ZnSiAs$_{2}$(110)/AlInN$_{2}$(010) [wurtzite (10-10)] heterojunction by ML-r2SCAN+rVV10 with HSE06 band edges → valence offset (film less substrate) 1.49 eV
ScVO$_{4}$(100)/AlN(10$\bar{1}$0) heterojunction by ML-r2SCAN+rVV10 with HSE06 band edges → valence offset (film less substrate) -1.79 eV
InSb(110)/RbTbS$_{2}$(0001) heterojunction by ML-r2SCAN+rVV10 with HSE06 band edges (remark: 4f levels left out) → valence offset (film less substrate) -0.27 eV
CdZnTe$_{2}$(001) [zincblende (100)]/RuAs$_{2}$(010) heterojunction by ML-r2SCAN+rVV10 with HSE06 band edges → valence offset (film less substrate) 0.22 eV